Learned estimates of DFT results for possibly hypothetical materials

BaCl2Se2 [I4_1/amd, #141] by ML-PBEsol → formation energy -1.36 eV per atom
Sr15La5Fe4Sn16 [P4/mmm, #123] by ML-r2SCAN → formation energy -0.64 eV per atom
Ba3Cd3O8F4 [Pc, #7] by ML-r²SCAN+U → formation energy -2.17 eV per atom
Nb6ZnIn [Cmmm, #65] by ML-r2SCAN → formation energy -0.03 eV per atom
BaSr2Be6Al3P9 [P6_3, #173] by ML-r2SCAN → formation energy -0.74 eV per atom
SrGdMnAl5Ni6 [C2/m, #12] by ML-PBEsol → formation energy -0.45 eV per atom
mercury gallium sulfide (HgGa2S4) [Fd-3m, #227] by ML-r2SCAN → formation energy -0.56 eV per atom
SrTi2As2O [P4/mmm, #123] by ML-PBEsol → formation energy -1.66 eV per atom